Estimates, from a fitted model

Columns: ML-estimated highest phonon frequency ω_max [cm⁻¹]; ML-estimated thermal conductivity k [W/(cm K)]; ML-estimated Vickers hardness [GPa]; ML-estimated volume per atom V₀ [Å³]; ML-estimated formation enthalpy [eV/atom]
As2Se2.63S0.37 [Pnma] 320 0.011 0.53 25.5 -0.16
Y2SO5 1032 0.033 5.3 13.11 -3.1
YGa3(NO3)4 1347 0.019 3.3 12.68 -1.3
K2P3O8 1244 0.018 2.6 15.08 -2.5
HfTe2F12 674 0.008 2.0 15.34 -2.7
Ho2Se3 205 0.020 2.7 27.1 -2.1
Lu7Cu2O2 343 0.14 6.1 19.48 -1.3
Ba3ErB3O9 1301 0.019 5.5 14.01 -3.2